# ML estimates for materials that may not exist (not simulated directly)

ML-r²SCAN run on Mo₃Se₃S (space group C2/m, monoclinic) finished: interband ε2 (1 eV) = 10.3